## glassy SiMgTiOx (Si:Mg:Ti = 62:32:6)
ML-r²SCAN results
remark: a learned potential made the glass
formation energy: -2.92 eV/atom

## cubic Cu (100) contact on hexagonal InN (0001)B, coincidence cell 2
ML-r²SCAN+rVV10 with HSE06 band edges results
remark: this method failed a lab check
electron barrier: -0.61 eV

## CdIn4P4Se (No. 160), N_Se defect
ML-r²SCAN+rVV10 with HSE06 band edges results
remark: further charges may be stable
transition level above valence band (0/-1): 0.03 eV

## CuInSeS (No. 24), V_S× defect, S-rich
ML-HSE06+D3 results
formation energy: 2.30 eV

## Sr2BTl2 (No. 139)
ML-HSE06 results
predicted band gap: 0.00 eV

## Y2PtIrGa (No. 21)
ML-r²SCAN results
shear modulus: 35.1 GPa

## Na8PuSn3Se12 (No. 7)
ML-r²SCAN results
electronic permittivity by r2SCAN: 5.23

## glassy B0.203C0.62N0.177:H (21 at.% H, mass density 3.118 g cm⁻³)
ML-r²SCAN+rVV10 results
remark: a learned potential made the glass
formation energy: 0.20 eV/atom

## ReO3/Ge (100) Schottky junction
ML-r²SCAN results
interface energy: -0.41 J/m²

## TaIn (No. 129)
ML-r²SCAN results
bulk modulus: 111 GPa

## RbEuBeF6 (P21/m)
ML-r²SCAN results
predicted band gap: 0.90 eV

## Sc2ZrNbO (No. 123)
ML-r²SCAN results
plasma frequency: 3.98 eV

## Mn3RhN (Pm-3m), neutral Rh vacancy, Rh-rich
ML-r²SCAN results
formation energy: 1.93 eV

## Tl2Pd3PtS6 (No. 164), V_Pd× defect, Pd-rich
ML-r²SCAN+rVV10 results
formation energy: 2.28 eV

## glassy TeScOx (Te:Sc = 84:16)
ML-HSE06 results
remark: a learned potential made the glass
predicted gap with tail states: 3.45 eV

## ZrIr3/3C-SiC (110) Schottky junction
ML-r²SCAN with HSE06 band edges results
remark: this method failed a lab check
electron barrier: 0.65 eV